These calculated values have been blurred a little, so none is exact

Task: estimate the approximate r2SCAN result for Sb in interstitial configuration carrying total charge +3 in SiC (3C) (remark: r2SCAN's barrier changed by -0.59 eV from the smaller supercell to the larger, so it may not be converged in the cell's size; In r2SCAN a form with the displaced host atom further from the guest, or the host further rearranged, lies up to 0.5 eV below the lowest compact form).
Answer: migration barrier (in all three dimensions) 3.62 eV

Task: estimate the approximate r2SCAN result for mobile interstitial Co carrying total charge +1 in BAs (zinc-blende, unpaired electrons: 2).
Answer: migration barrier (in all three dimensions) 1.58 eV